compound & space group & functional & G [GPa] \\
\hline
triclinic MgV$_{3}$O$_{6}$ & #1 & ML-r2SCAN+U & 68 \\
tetragonal SrLaSn & #129 & ML-r2SCAN meta-GGA & 21.5 \\